Machine-learning estimates, not calculations

ML-HSE06 predicts that Ta on Zr's site next to Ta on Zr's site in monoclinic ZrO2 [P21/c] has a binding energy of the 0 complex of 0.16 eV.